crystal  symmetry  functional  K_0 [GPa]
Sc3CoSi3  C2/m  ML-DFT-r2SCAN  118
Yb5Ni2  C2/c  ML-DFT-r2SCAN  38.6